Machine-learning estimates, not calculations

ML-r2SCAN+rVV10 predicts that Fm-3m Ag(111) on Fm-3m Co2MnGa(110) has a W$_{sep}$ of 2.6 J m-2.
ML-r2SCAN+rVV10 predicts that thortveitite-type In$_2$Si$_2$O$_7$(010) on cubic CeO$_2$(111) has a W$_{sep}$ of 1.16 J m-2.
ML-r2SCAN+rVV10 predicts that Cmcm Nb2B3(111) on Fm-3m TaC(100) has a W$_{sep}$ of 2.86 J m-2.
ML-r2SCAN+rVV10 gives α-Pt$_2$Si(101) on tetragonal Ni$_2$B(110) a W$_{sep}$ of 4.2 J m-2.
ML-r2SCAN+rVV10 gives cubic NaF(100) on tetragonal PrOI(001) a W$_{sep}$ of 0.17 J m-2.
ML-r2SCAN+rVV10 gives cubic Laves phase ZrW$_2$(100) on tetragonal YSi$_2$(001) a W$_{sep}$ of 4.24 J m-2.
ML-r2SCAN+rVV10 predicts that bcc Nb(110) on monoclinic TaSb$_2$(10$\bar{1}$) has a W$_{sep}$ of 2.43 J m-2.
ML-r2SCAN+rVV10 predicts that tetragonal Hf$_5$Te$_4$(110) on cubic Cu$_3$Au(100) has a W$_{sep}$ of 1.84 J m-2.
ML-r2SCAN+rVV10 gives cubic LaSb(100) on orthorhombic BaCl$_2$(100) (remark: this method failed a lab check: work of separation) a W$_{sep}$ of 0.7 J m-2.
ML-r2SCAN+rVV10 predicts that Al(001) on a LaAlO$_3$(11$\bar{2}$0) substrate (remark: this method failed a lab check: a work of adhesion's change between two substrates) has a W$_{sep}$ of 1.33 J m-2.
ML-r2SCAN+rVV10 predicts that NiAl(110) on a BaO-ended BaSnO$_3$(001) substrate (remark: this method failed a lab check: a work of adhesion's change between two substrates) has a W$_{sep}$ of 0.93 J m-2.
ML-r2SCAN+rVV10 predicts that NaCl-type ThGe(100) on delafossite CuCrO$_2$(1$\bar{1}$02) (remark: this method failed a lab check: work of separation) has a W$_{sep}$ of 1.46 J m-2.
ML-r2SCAN+rVV10 gives P-6m2 MoC(10-10) on Fd-3m MgAl2O4(110) (remark: this method failed a lab check: work of separation) a W$_{sep}$ of 1.46 J m-2.
ML-r2SCAN+rVV10 predicts that rhombohedral KSmS$_2$(10$\bar{1}$4) on cubic BaZrO$_3$(100) has a W$_{sep}$ of 1.34 J m-2.
ML-r2SCAN+rVV10 predicts that tetragonal FePd(101) on CsCl-type HoHg(111) has a W$_{sep}$ of 3.11 J m-2.
ML-r2SCAN+rVV10 predicts that rhombohedral Bi(0001) on tetragonal V$_3$B$_2$(100) has a W$_{sep}$ of 2.07 J m-2.
ML-r2SCAN+rVV10 predicts that hexagonal Co(10$\bar{1}$1) on fcc Pd(100) has a W$_{sep}$ of 3.78 J m-2.
ML-r2SCAN+rVV10 predicts that cubic Co$_2$MnGa(100) on rhombohedral RbLuS$_2$(0001) (remark: this method failed a lab check: work of separation) has a W$_{sep}$ of 0.4 J m-2.
ML-r2SCAN+rVV10 gives tetragonal Ba$_2$PbO$_4$(001) on rhombohedral NaYS$_2$(10$\bar{1}$4) a W$_{sep}$ of 0.83 J m-2.
ML-r2SCAN+rVV10 gives hexagonal AlB$_2$(0001) on orthorhombic BaI$_2$(100) (remark: this method failed a lab check: work of separation) a W$_{sep}$ of 0.32 J m-2.
ML-r2SCAN+rVV10 predicts that cubic LaPd$_3$(111) on orthorhombic SrZnO$_2$(001) (remark: this method failed a lab check: work of separation) has a W$_{sep}$ of 1.53 J m-2.
ML-r2SCAN+rVV10 predicts that AuCu3-type TmIn$_3$(111) on cubic CdF$_2$(111) (remark: this method failed a lab check: work of separation) has a W$_{sep}$ of 1.18 J m-2.
ML-r2SCAN+rVV10 predicts that Ni(111) on a MgWO$_4$(010) substrate (remark: this method failed a lab check: a work of adhesion's change between two substrates) has a W$_{sep}$ of 0.89 J m-2.
ML-r2SCAN+rVV10 gives Cu$_3$Au(111) on a B-ended YB$_2$(0001) substrate (remark: this method has passed no lab check, and failed one on pairs that react) a W$_{sep}$ of 3.93 J m-2.
ML-r2SCAN+rVV10 gives R-3m PtCoO2(0001) on Im-3m Na(110) a W$_{sep}$ of 3.5 J m-2.
ML-r2SCAN+rVV10 gives hexagonal NbSe$_2$(0001) on pyrite-type PtAs$_2$(110) (remark: this method failed a lab check: work of separation) a W$_{sep}$ of 0.69 J m-2.
ML-r2SCAN+rVV10 gives α-MoGe$_2$(001) on monoclinic BiVO$_4$(010) (remark: this method failed a lab check: work of separation) a W$_{sep}$ of 1.35 J m-2.
ML-r2SCAN+rVV10 predicts that I4/m Ti5Te4(110) on Pnma TiB(001) has a W$_{sep}$ of 1.84 J m-2.
ML-r2SCAN+rVV10 predicts that P42/mnm V8N(100) on Fd-3m Ti2C(100) has a W$_{sep}$ of 4.36 J m-2.
ML-r2SCAN+rVV10 predicts that tetragonal V$_3$B$_2$(201) on cubic Ca(100) has a W$_{sep}$ of 2.06 J m-2.
ML-r2SCAN+rVV10 predicts that rock-salt HgPo(110) on orthorhombic Ag$_2$GeS$_3$(110) (remark: this method failed a lab check: work of separation) has a W$_{sep}$ of 0.71 J m-2.
ML-r2SCAN+rVV10 gives Ta(110) on a Ti-ended Ti$_3$SiC$_2$(0001) substrate (remark: this method has passed no lab check, and failed one on pairs that react) a W$_{sep}$ of 4.7 J m-2.